Machine-learning estimates, not calculations

crystal	functional	remark	work of separation [J/m²]
tetragonal TaAs(001)/monoclinic Ag2SiS3(001)	ML-r2SCAN+rVV10	this method failed a lab check: work of separation	2.15
cubic CoSi2(110)/cubic LiI(110)	ML-r2SCAN+rVV10	this method failed a lab check: work of separation	0.51
cubic CoGa(110)/monoclinic Ti8Se3(20-1)	ML-r2SCAN+rVV10	-	3.75
cubic Al(110)/cubic TiIr3(100)	ML-r2SCAN+rVV10	-	5.59